Typical value at room temperature, ML-estimated band gap of cubic Ce₀.₉₈Al₀.₀₂O₂ (space group Fm3̄m): 3.81 eV

Typical value at room temperature, ML-estimated band gap of As₀.₂P₀.₈: 1.80 eV

Typical value at room temperature, ML-estimated band gap of Ga₁.₈Cu₀.₄S₂.₆: 3.05 eV

Typical value at room temperature, ML-estimated band gap of Tl₂Bi₃Se₇I: 1.44 eV

Typical value at room temperature, ML-estimated band gap of P₂TiS₄: 1.70 eV

Typical value at room temperature, ML-estimated band gap of Tb0.95Ta0.05N: 1.23 eV

Typical value at room temperature, ML-estimated band gap of Ba₀.₂Sr₁.₈YVO₆: 3.11 eV

Typical value at room temperature, ML-estimated band gap of CuBi₂B₈O₁₆: 1.26 eV

Typical value at room temperature, ML-estimated band gap of Cs₃Bi₁.₃Sb₀.₇Br₉: 2.48 eV

Typical value at room temperature, ML-estimated band gap of MnSbPO₅: 4.28 eV

Typical value at room temperature, ML-estimated band gap of Li₄NbSe₄O₁₃: 4.88 eV

Typical value at room temperature, ML-estimated band gap of Sn₀.₇₉Ge₀.₂₁Se: 0.79 eV

Typical value at room temperature, ML-estimated band gap of Tl₂InLaTe₄: 0.81 eV

Typical value at room temperature, ML-estimated band gap of K₃Sc₃Bi₂Se₆O₂₁: 3.26 eV

Typical value at room temperature, ML-estimated band gap of SrGaBO3F2 (space group P-62c): 6.47 eV

Typical value at room temperature, ML-estimated band gap of TlSbPbSe₄: 0.84 eV